A fitted model's guesses for possibly hypothetical materials

Cu2Nb3Ti2 (112) (space group I4/mmm, #139); ML-r²SCAN; surface energy per unit area 2.18 J/m²